Surrogate-model predictions

estimated HSE06 run on monoclinic HfO2, Y_Hf-N_i pair (remark: shallow levels aren't counted) finished: transition level below conduction band (+3/+2) = 5.58 eV
ML-predicted HSE06 run on 2H-AlN, Sn atom occupying an Al site next to a vacant Al site (remark: shallow levels aren't counted) finished: distance of the +2/+1 level below the conduction band = 5.38 eV
ML-estimated HSE06 run on HfZrO4 (space group Pc), Ga in place of one Hf atom paired with a Re_Zr substitution, an ordered alloy (remark: shallow levels aren't counted) finished: charge transition level (-1/-2) below the conduction band minimum = 0.9 eV
ML-predicted HSE06 run on hexagonal La2O3 (space group P-3m1), interstitial H next to interstitial Ni (remark: shallow levels aren't counted) finished: transition level below conduction band (+1/-1) = 1.94 eV